According to ML-HSE06, the (100) surface of cubic strontium beryllium silicide (Sr4Be4Si19) [#217] (from the bulk band edges) has an ionization energy of 4.18 eV. According to ML-r2SCAN+rVV10, the (100) surface of tetragonal As1 Na1 Pt1 S2 [#107] (from the bulk band edges) has an ionization energy of 5.20 eV. At the ML-r²SCAN level, the (110) surface of monoclinic Ag1 Au1 Ge1 Ra1 S4 [#4] (from the bulk band edges) shows an ionization energy of 4.55 eV. At the ML-HSE06 level, the (100) surface of monoclinic Cl3 O2 Tc1 [#14] (from the bulk band edges) shows an ionization energy of 8.62 eV. According to ML-r²SCAN, the (11-3) surface of monoclinic sodium neodymium iron oxide (NaNd2FeO6) [#14] (from the bulk band edges) (remark: 4f levels left out) has an ionization energy of 6.10 eV. According to ML-r²SCAN, the (0001) surface of Lu2Se2S [R-3m] (from the bulk band edges) has an ionization energy of 6.51 eV. At the ML-r²SCAN level, the (3-2-12) surface of rhombohedral Mo1 O6 Te1 [#148] (from the bulk band edges) shows an ionization energy of 8.90 eV. At the ML-HSE06 level, the (011) surface of orthorhombic O7 Sb1 Sc3 [#63] (from the bulk band edges) shows an ionization energy of 7.66 eV.